Surrogate-model predictions

When HfS2(0001) (P-3m1) on top of K3Bi(10-10) (P63/mmc) is calculated with ML-r2SCAN+rVV10, the work of separation is 0.51 J/m².
We ran ML-r2SCAN+rVV10 on Ge(111) (Fd-3m) on top of NaBr(100) (Fm-3m) and found that its work of separation is 0.35 J/m².
We ran ML-r2SCAN+rVV10 on DyH2(111) (Fm-3m) on top of Al(111) (Fm-3m) and found that its work of separation is 1.52 J/m².
We ran ML-r2SCAN+rVV10 on CoAl(110) on Al2SiO5(101) (andalusite structure) (remark: this method failed a lab check: a work of adhesion's change between two substrates) and found that its work of separation is 0.96 J/m².